Approximate values from a learned model.

orthorhombic N1 Ti1 Zr3 (Cmcm), neutral vacancy on the N sublattice (V(N)), N-rich by ML-DFT-r2SCAN → defect formation energy 4.51 eV